| compound | symmetry | functional | remark | result |
|---|---|---|---|---|
| Ag2C10Li5N3O4 | No. 9 | ML-r2SCAN+rVV10 | - | electron effective mass 2.4 m₀ |
| 1L GaS on a Rh (111) electrode | - | ML-r2SCAN+rVV10 | - | unrelaxed separation energy per unit area 1.2 J m⁻² |
| amorphous SiO2/HfO2 with an oxide layer of 75% Pm and 25% Sr | - | ML-r2SCAN meta-GGA | a learned potential made the glass; this method failed a lab check; the HfO2 is largely crystalline | Vth shift -0.75 V |
| HfO2–crystalline Zr3Mg interface | - | ML-r2SCAN meta-GGA | a learned potential made the glass; this method failed a lab check | effective work function of the metal on the dielectric 3.5 eV |
| a-SiO2-In2O3-MgO (34.9 mol% MgO and 20.5 mol% In2O3, balance SiO2) | - | ML-r2SCAN+rVV10 | a learned potential made the glass | energy of formation from the elements -2.6 eV/atom |
| Al0.9Ca0.1O1.45/GaN | - | ML-r2SCAN with hybrid band edges | a learned potential made the glass; this method failed a lab check | conduction band offset (Al0.9Ca0.1O1.45 minus GaN) 2.5 eV |
| interface of Al0.125Ga0.875Sb with Cd0.4375Mg0.5625Se, (001) orientation, at the in-plane lattice constant of GaSb | - | ML-HSE06 + SOC | this method failed a lab check | band offset VBM(Al0.125Ga0.875Sb) − VBM(Cd0.4375Mg0.5625Se) 1.9 eV |
| bilayer TiVS4 | - | ML-r2SCAN+rVV10 | this method failed a lab check | work of separation 0.34 J m⁻² |